A fitted model's guesses (not simulated directly)

We ran ML-DD-RSH-CAM on a F-site vacancy in InBaF5 in C2/c, monoclinic (remark: further charges may be stable) and found that its E(+/0) - E_VBM is 8.46 eV.
We ran ML-hybrid DFT (HSE06) on a Rb-site vacancy in RhNa2RbH6 in P-3m1, trigonal (remark: further charges may be stable) and found that its E(+/0) - E_VBM is 0.84 eV.
When O-site N in CuSO3 in P63mc, hexagonal is calculated with ML-hybrid DFT (HSE06) (remark: further charges may be stable), the E(+/0) - E_VBM is 0.40 eV.
We ran ML-DD-RSH-CAM on Y-site In in YSrF5 in C2/c, monoclinic (remark: further charges may be stable) and found that its E(+/0) - E_VBM is 3.31 eV.
When As-site Cr in monoclinic ZnAs2 is calculated with ML-r²SCAN with HSE06 band edges (remark: further charges may be stable), the E(+/0) - E_VBM is 0.04 eV.
When an O-site vacancy in V3LiO8 in C2/c, monoclinic is calculated with ML-r²SCAN with HSE06 band edges (remark: further charges may be stable), the E(+/0) - E_VBM is 3.16 eV.
When Mg-site Al in CdMgSe2 in P3m1, trigonal is calculated with ML-hybrid DFT (HSE06) (remark: further charges may be stable), the E(+/0) - E_VBM is 2.32 eV.
When N-site S in BaSi6N8 in Imm2, orthorhombic is calculated with ML-r²SCAN with HSE06 band edges (remark: further charges may be stable), the E(+/0) - E_VBM is 3.85 eV.
We ran ML-r²SCAN with HSE06 band edges on N on O's site in Ba4Nb2O9 in P63/m (remark: further charges may be stable) and found that its E(+/0) - E_VBM is 1.75 eV.
We ran ML-r²SCAN with HSE06 band edges on Te-site La in Lu2Te3 in R-3m, rhombohedral (remark: further charges may be stable) and found that its E(+/0) - E_VBM is 1.05 eV.
We ran ML-r²SCAN with HSE06 band edges on S on Sb's site in BiSb3O9 in P21/m (remark: further charges may be stable) and found that its E(+/0) - E_VBM is 2.53 eV.
When a Zn-on-S antisite in CaZnS2 in I-42d, tetragonal is calculated with ML-DD-RSH-CAM (remark: further charges may be stable), the E(+/0) - E_VBM is 2.97 eV.
When a H interstitial defect in WYN3 in P21/m, monoclinic is calculated with ML-hybrid DFT (HSE06) (remark: further charges may be stable), the E(+/0) - E_VBM is 2.32 eV.
When a Ta self-interstitial in Ta2MgO6 in C2/c, monoclinic is calculated with ML-hybrid DFT (HSE06) (remark: further charges may be stable), the E(+/0) - E_VBM is 4.41 eV.
When Se-site Br in ZnMg2Se2S in Cmc21, orthorhombic is calculated with ML-r²SCAN with HSE06 band edges (remark: further charges may be stable), the E(+/0) - E_VBM is 3.45 eV.
We ran ML-hybrid DFT (HSE06) on a Mg-on-In antisite in In2MgSeS3 in C2/m, monoclinic (remark: further charges may be stable) and found that its E(+/0) - E_VBM is 0.25 eV.
We ran ML-r²SCAN with HSE06 band edges on a F self-interstitial in SrBaF4 in P4/mmm, tetragonal (remark: further charges may be stable) and found that its E(+/0) - E_VBM is 0.63 eV.
When O-site C in Pb2BO3Br in P321, trigonal is calculated with ML-hybrid DFT (HSE06) (remark: further charges may be stable), the E(+/0) - E_VBM is 1.90 eV.
When Zr-site Sn in In4Sc2ZrTe2S5 in P4mm, tetragonal is calculated with ML-hybrid DFT (HSE06) (remark: further charges may be stable), the E(+/0) - E_VBM is 0.01 eV.
When O-site Br in Rh2O3(II) is calculated with ML-r²SCAN with HSE06 band edges (remark: further charges may be stable), the E(+/0) - E_VBM is 2.34 eV.
When O-site Cl in Hg2NaO2 in P-1, triclinic is calculated with ML-r²SCAN with HSE06 band edges (remark: further charges may be stable), the E(+/0) - E_VBM is 1.54 eV.
When Si on Cd's site in Cd2Si2SbAs3 in C2 is calculated with ML-hybrid DFT (HSE06) (remark: further charges may be stable), the E(+/0) - E_VBM is 0.89 eV.
We ran ML-hybrid DFT (HSE06) on O on F's site in CaF2 in Fm-3m (remark: further charges may be stable) and found that its E(+/0) - E_VBM is 1.92 eV.
We ran ML-r²SCAN with HSE06 band edges on an O self-interstitial in Bi2Sn3Al4O16 in P31m, trigonal (remark: further charges may be stable) and found that its E(+/0) - E_VBM is 0.72 eV.